These calculated values have been blurred a little, so none is exact

formula  symmetry  system  functional  remark  result
diamond cubic Si  Fd-3m  Pt at a site normally held by Si next to one Ge atom in place of a host Si atom  approximate HSE06  -  binding energy at E_F = mid-gap 0.48 eV
Hf0.5Zr0.5O2 in hafnia's polar orthorhombic form, with Hf and Zr in alternate (001) planes  -  Ta-on-Hf substitution next to one Al atom in place of a host Zr atom  approximate HSE06  some electrons of Al_Zr–Ta_Hf(-5) may be the host's own; Al_Zr–Ta_Hf(-5) may not be converged; some electrons of Ta_Hf(-4) may be the host's own  fixed-charge binding energy for Al_Zr(-1) + Ta_Hf(-4) → Al_Zr–Ta_Hf(-5) -0.01 eV
zinc-blende ZnSe  -  Al on Zn's site next to Al on Zn's site  approximate HSE06  -  pair binding energy (Al_Zn(+1) + Al_Zn(+1) → Al_Zn–Al_Zn(+2)) -0.22 eV
hexagonal La2O3  -  Ge at a site normally held by La and H at an interstitial site side by side  approximate HSE06  the host may rearrange around Ge_La–H_i(-2)  binding energy (positive if they attract) (Ge_La(-1) + H_i(-1) → Ge_La–H_i(-2)) 0.56 eV
4H-SiC  -  nearest-neighbour pair of an empty Si lattice site and a vacancy on the Si sublattice  approximate HSE06  v_Si–v_Si(-2) can rearrange into a lower defect; v_Si can rearrange into a lower defect  binding energy (positive if they attract) (v_Si(-1) + v_Si(-1) → v_Si–v_Si(-2)) -1.04 eV
monoclinic HfO2  -  single O vacancy adjacent to the Nb_Hf substitutional defect  approximate HSE06  -  binding energy (positive if they attract) (Nb_Hf(-1) + v_O(-1) → Nb_Hf–v_O(-2)) 0.74 eV
α-quartz SiO2  P3221  As_Si substitutional defect paired with one As atom in place of a host Si atom at nearest-neighbour distance  approximate HSE06  the host may rearrange around As_Si–As_Si(0)  energy released by the reaction As_Si(-1) + As_Si(+1) → As_Si–As_Si(0) 2.1 eV
α-Al2O3  -  C on Al's site next to Cl on O's site  approximate HSE06  C_Al–Cl_O can rearrange into a lower defect  energy gain upon C_Al(-1) + Cl_O(+1) → C_Al–Cl_O(0) 1.57 eV
C  Fd-3m  first-neighbour pair formed by a single C vacancy and the B_C substitutional defect  approximate HSE06  B_C–v_C(-3) may not be converged  energy gain upon B_C(-1) + v_C(-2) → B_C–v_C(-3) -1.03 eV
wurtzite ZnO  P63mc  single Ga atom replacing Zn and Sn on the Zn sublattice on neighbouring sites  approximate HSE06  -  binding energy of the +1 complex -0.04 eV
monoclinic ZrO2  -  Si_Zr-H_i pair  approximate HSE06  -  pair binding energy (Si_Zr(0) + H_i(+1) → Si_Zr–H_i(+1)) 1.03 eV
wurtzite GaN  P63mc  nearest-neighbour configuration of Be occupying one Ga site and an extra Be atom between lattice sites  approximate HSE06  -  binding energy (positive if they attract) (Be_Ga(-1) + Be_i(+2) → Be_Ga–Be_i(+1)) 2.19 eV
wurtzite AlN  -  V_N defect with one Ge atom in place of a host Al atom as its nearest neighbour  approximate HSE06  -  defect-pair binding energy for Ge_Al(+1) + v_N(-1) → Ge_Al–v_N(0) 2.77 eV
bulk 2H-MoS2  -  Se on the S sublattice with a single Ta atom replacing Mo as its nearest neighbour  approximate HSE06  -  binding energy when E_F lies at mid-gap -0.14 eV
germanium  -  complex of an Al_Ge substitution and C substituting for Ge  approximate HSE06  -  Fermi-level-dependent binding energy at mid-gap 0.53 eV
beta-Si3N4  -  1NN complex of substitutional B on the Si site with one Al atom in place of a host Si atom  approximate HSE06  -  association energy for Al_Si(-1) + B_Si(-1) → Al_Si–B_Si(-2) -0.6 eV